Estimates, from a fitted model

# ML-estimated highest optical mode frequency [cm⁻¹]; ML-estimated bulk modulus B [GPa]
CdInTeI2Br: 201 17.2
ZnLa2MnO6 (P2_1/c): 664 158
magnesium germanium arsenide: 313 63
NH4SeH: 3041 12.6
WCoCa2S6: 433 60
NaLa3(ClO2)2: 520 67
YbZn1.6Ni0.4Ge2: 265 79
Rb2ClMnC6N6: 2108 24.7
Tl3PS3: 468 21.0
CoBiO2 (R-3m): 609 125
NiAl5NdO10: 865 199
AgAsF6 (Ia-3): 709 23.8
Hf2N2Se (P-3m1): 610 166
Ir3Cr2Zr: 274 256
NbTiEuO6: 858 160
CaLaBO4: 1318 109
bismuth monoxide: 391 72
CaIr0.16Pt0.84O3: 666 160
La2Li3As3O12 (P2_1/c): 878 85
TeSe2: 212 19.2
VSbS4: 444 30.6
Cd5TlF11: 389 83
Co2Nd2SO9: 1084 110
AuKSi2: 521 39.1
KNdSi2O6: 1052 70
MnAg2GeS4: 395 59
Sc2BeS4: 524 87
Na2SrO2: 365 66
Cs2Al3O8: 954 54
InSn2Ta5: 248 165
Fe2TeS: 367 44.9
Sr0.25Ca0.75AlGeH: 1152 49.4